1. Be1 Na1 O3 Sc1 in P2₁/m, monoclinic: ML-r²SCAN shifted to the HSE06 gap predicted absorption onset energy minus bandgap 0.330 eV